Surrogate-model predictions

ML-HSE06 run on bixbyite indium oxide, Cd_In–Al_In pair finished: binding energy of the complex for neutral defects (isolated defects minus complex) = 0.32 eV
estimated HSE06 run on wurtzite GaN in P63mc, Al on Ga's site next to P on Ga's site finished: binding energy of the complex for (Al_Ga-P_Ga)[0] from Al_Ga[0] + P_Ga[0] (isolated defects minus complex) = 0.1 eV
ML-HSE06 run on α-quartz germanium dioxide, Zn_Ge–Ca_Ge pair finished: binding energy of the complex for (Ca_Ge-Zn_Ge)[2+] from Ca_Ge[2+] + Zn_Ge[0] (isolated defects minus complex) = 2.2 eV
surrogate HSE06 run on 2H-aluminum nitride, N_i–C_N pair (remark: shallow levels aren't counted) finished: (3+/2+) thermodynamic transition level above the valence band edge = 0.46 eV
ML-HSE06 run on ZB gallium arsenide, C_i–N_As pair finished: binding energy of the complex for (N_As-C_i)[+] from N_As[0] + C_i[+] (isolated defects minus complex) = 1.24 eV
ML-estimated HSE06 run on beta-gallium oxide, Li_Ga–Cl_O pair (remark: shallow levels aren't counted) finished: (2+/+) thermodynamic transition level above the valence band edge = 0.63 eV
ML-HSE06 run on zircon (ZrSiO4), Si_Zr–Mn_Si pair finished: binding energy of the complex for (Mn_Si-Si_Zr)[+] from Mn_Si[+] + Si_Zr[0] (isolated defects minus complex) = 0.85 eV
surrogate HSE06 run on HfZrO4 in Pc, Al on Hf's site next to Mg on Zr's site, an ordered alloy (remark: shallow levels aren't counted) finished: (-/3-) thermodynamic transition level above the valence band edge = 1.68 eV